Predictions of a model fitted to DFT for known or invented materials

[ML-r²SCAN+rVV10 shifted to the HSE06 gap] C20H22O4 [C2]: Abbe's number = 24.9
[ML-r²SCAN+rVV10 shifted to the HSE06 gap] Na2TiBr6 [R-3]: n(0) = 2.06